# Predictions of a model fitted to DFT (not calculations)

We ran ML-r2SCAN meta-GGA on Ir2BaSi2 (Fddd, no. 70) and found that its Debye temperature is 276 K. When Al4Pt3CoFe2 (P-4m2, no. 115) is calculated with ML-r2SCAN meta-GGA, the Debye temperature is 329 K.